Compound	Symmetry	Method	Interband contribution to ε2 at 1 eV
LaMg7	Immm	ML-r2SCAN	51.3